Estimated by a model fitted to DFT

- Y3Al5O12 (Ia-3d), interstitial Bi diffusion, garnet, charge +1: ML-predicted r2SCAN migration barrier 0.98 eV
- polar orthorhombic HfO2, Al on the Hf sublattice as a nearest neighbour of one O atom in an interstitial position: ML-estimated HSE06 binding energy with pair and constituents neutral 1.07 eV
- rutile SnO2, nearest-neighbor pair of a Li atom at an interstitial site and La on the Sn site: ML-predicted HSE06 binding energy (positive if they attract) (La_Sn(0) + Li_i(+1) → La_Sn–Li_i(+1)) 0.33 eV
- AlN (aluminium nitride), pair made of a vanadium interstitial defect and a vanadium interstitial defect: ML-estimated HSE (remark: shallow levels aren't counted) double donor level (+2/+1) above Ev 3.57 eV